- layered perovskite Ca3Ti2O7(100) deposited on tetragonal BaWO4(112): ML-r2SCAN+rVV10 (remark: this method failed a lab check) interface separation energy 0.8 J/m^2